## Cs3MoF8 (I-42m)
ML-r2SCAN+U shifted to the HSE06 gap results
refractive index perpendicular to the c axis at 589 nm: 1.59

## Rb4Pr3YS8 (R-3m)
ML-r2SCAN+rVV10 shifted to the HSE06 gap results
refractive index perpendicular to the c axis at 589 nm: 2.30